ML-r2SCAN gives a HfGa3/InAlAs2(001) Schottky junction an interface energy of 0.7 J/m².

ML-HSE06 gives interstitial H in CaCuP in P63/mmc (remark: further charges may be stable) a transition level above valence band (0/-1) of 0.0 eV.

ML-r²SCAN+rVV10 gives Ni(001) on SiC(110) (zinc blende structure) (remark: this method failed a lab check) a work of separation of 3.9 J/m².

ML-r2SCAN gives LuY15O24 in C2 a shear modulus of 67 GPa.

ML-r²SCAN+U gives GaIO4 in #5 a hole mass of 3 m_e.

ML-DD-RSH-CAM gives a Li_i center in Li2SiN2 in #139 (remark: further charges may be stable) a transition level above valence band (+1/0) of 5.3 eV.

ML-r²SCAN+rVV10 predicts that Pb2YTaO6 in #3 has a bulk modulus of 107 GPa.

ML-r2SCAN gives LiIO4·H2O in #15 a hole mass of 6 m_e.

ML-HSE06 predicts that a La_Zn center in SrLa2ZnS5 in #140 (remark: further charges may be stable) has a transition level above valence band (+1/0) of 2.3 eV.

ML-r2SCAN gives a V_Ni⁰ center in Ni4Ga3As in #146 (Ni-rich) a formation energy of 0.5 eV.

ML-r²SCAN with HSE06 band edges predicts that a LaSn3/β-Ga2O3(001) Schottky junction (remark: this method failed a lab check) has an electron barrier of 0.2 eV.

ML-r²SCAN with hybrid band edges predicts that GaN covered by amorphous Ti0.9La0.1O1.95 (remark: a learned potential made the glass; this method failed a lab check) has an electron barrier of 0.7 eV.

ML-HSE06 gives the (0001) surface of SiTe2Se2 in P31 (from the bulk band edges) an ionization potential of 5.4 eV.

ML-r²SCAN+U and HSE06 gives Li10Y3Ta2Au3O22 in #65 an electronic permittivity of 4.2.

ML-r²SCAN and r²SCAN+rVV10 gives PbGe3Se4 in #2 a static dielectric constant of 26.

ML-r²SCAN+rVV10 with HSE06 band edges gives the Cu(100)/single-layer SnO junction (remark: this method failed a lab check) an electron barrier of 1.6 eV.